Estimated by a model fitted to DFT

formula; space group; system; method; remark; transition level above valence band (0/-1) [eV]
2H-WSe₂; No. 194; vacancy–Se defect pair (VSe–SeW); surrogate HSE06; shallow levels aren't counted; 0.74